Output of a DFT surrogate for materials that may not exist (not simulated directly):

With ML-r²SCAN+rVV10, we obtain for non-crystalline (K2O)0.299(Nb2O5)0.276(ZnO)0.425 (remark: a learned potential made the glass) an E-modulus of 42.6 GPa.
With ML-r²SCAN+rVV10, we obtain for amorphous Si65Al29Co6 oxynitride with 12% N (remark: a learned potential made the glass) an E-modulus of 100 GPa.
With ML-r²SCAN+rVV10, we obtain for non-crystalline (SnO2)0.678(Ga2O3)0.111(GeO2)0.211 (remark: a learned potential made the glass) an E-modulus of 117 GPa.
Calculations on non-crystalline (HfO2)0.746(TiO2)0.173(Al2O3)0.081 with ML-r²SCAN+rVV10 (remark: a learned potential made the glass) yield an E-modulus of 148 GPa.
Calculations on non-crystalline Ga32Ge34S34 with ML-r²SCAN+rVV10 (remark: a learned potential made the glass) yield an E-modulus of 71 GPa.
With ML-r²SCAN+rVV10, we obtain for non-crystalline Si0.65Mg0.18Hf0.11Y0.06O0.786N0.669 (remark: a learned potential made the glass) an E-modulus of 147 GPa.
With ML-r²SCAN+rVV10, we obtain for a-Mg$_{37.9}$Al$_{6}$W$_{2.3}$O$_{53.8}$ (remark: a learned potential made the glass) an E-modulus of 125 GPa.
With ML-r²SCAN+rVV10, we obtain for amorphous Pb73Hf16Te11 oxide (remark: a learned potential made the glass) an E-modulus of 36.4 GPa.
With ML-r²SCAN+rVV10, we obtain for non-crystalline P31Te53S16 (remark: a learned potential made the glass) an E-modulus of 18.7 GPa.
Calculations on non-crystalline Ge32As21Te47 with ML-r²SCAN+rVV10 (remark: a learned potential made the glass) yield an E-modulus of 25.3 GPa.
Calculations on non-crystalline Ge11Sb31Te19Se39 with ML-r²SCAN+rVV10 (remark: a learned potential made the glass) yield an E-modulus of 19.6 GPa.
With ML-r²SCAN+rVV10, we obtain for non-crystalline (Ta2O5)0.532(Ga2O3)0.303(SiO2)0.165 (remark: a learned potential made the glass) an E-modulus of 85 GPa.